Estimates, from a fitted model

Columns: ML-estimated volume per atom [Å³ per atom]; ML-estimated formation enthalpy per atom [eV/atom]
Fe₀.₉Rh₀.₁Ni₂S₄: 15.4, -0.50
Cs₂TeCl₄: 36, -1.6
CsSnBiS₄: 30, -0.72
Ba₀.₀₅Zn₀.₉₅C₄N₆: 15.6, 0.27
LaNiTeN: 19.7, -1.1
F2N2O4PdRb2: 17.4, -1.2
Ba₂LaTl₃S₈: 28, -1.3
Rh₆₅Si₂₃Ni₁₂: 13.0, -0.58
CaH₆CO₆ (#14): 9.1, -1.6
EuLu₂IO₄: 17.1, -3.4
CsYZn₉Hg₃S₁₄: 22, -1.0
Na₃Bi₃B₄O₁₂ (#186): 12.7, -2.1
Cs₂FeS₂: 32, -1.2
BaTl₂F₈: 14.4, -2.5
In₂B₄Sb₂H₁₆N₂O₇: 11.6, -0.9
LiMnNO₃: 11.1, -1.3
Ba₅HfAs₃BrO₁₄: 17.0, -2.7
Sb1.9Ni0.1S3: 24, -0.28
Ta₂Tl₃S₁₁: 25, -0.61
Rb₄As₃: 37, -0.55
Gd₃Pd₅In₁₉: 22, -0.51
Na₈MgSeO₈: 13.4, -1.8
BaCu₂P₂O₈: 12.8, -2.3
BiH₃Se₁₀O₂: 22, -0.21